Machine-learning estimates, not calculations

surrogate r2SCAN+rVV10 predicts that R-3 MnTiO3(10-14) on I-42d CuBSe2(101) has an interface separation energy of 0.7 J/m².

surrogate r2SCAN+rVV10 gives a Rh(001)/La-ended La2SiO5(010) (X1 oxyorthosilicate type) stack (remark: this method failed a lab check: a work of adhesion's change between two substrates) a work of interfacial separation per unit area of 1.3 J/m².